# Machine-learning estimates (not simulated directly)

We ran ML-r²SCAN on the (1-10) surface of BaZrIn7Sn3Ru (space group P1) and found that its γ<sub>surf</sub> is 0.66 J/m^2.
We ran ML-r2SCAN+rVV10 on monolayer h-BN on Td-WTe2 and found that its rigid work of separation is 0.25 J/m^2.
When MoSe<sub>2</sub> (0001) on top of Li<sub>2</sub>O (111) is calculated with ML-r2SCAN+rVV10 (remark: this method failed a lab check), the work per unit area to separate the interface into two free surfaces is 0.33 J/m^2.
When a hexagonal Sc<sub>3</sub>InN<sub>2</sub>(10-10) slab (space group P6<sub>3</sub>/mmc, #194) is calculated with ML-r²SCAN, the workfunction is 3.21 eV.